Estimated by a model fitted to DFT

## Pm-3m ZrRu(100) on I4/mcm BaTe2(112)
surrogate r2SCAN+rVV10 results
remark: this method failed a lab check: work of separation
work of separation: 2.3 J/m2

## cubic Au(110) on top of hexagonal Mg(0001)
surrogate r2SCAN+rVV10 results
work of separation: 2.6 J/m2

## hexagonal Er(10-10) on top of trigonal Ta2C(0001)
surrogate r2SCAN+rVV10 results
work of separation: 3.5 J/m2

## rhombohedral BaGeF6(10-10) on top of hexagonal MnTe(0001)
surrogate r2SCAN+rVV10 results
work of separation: 0.4 J/m2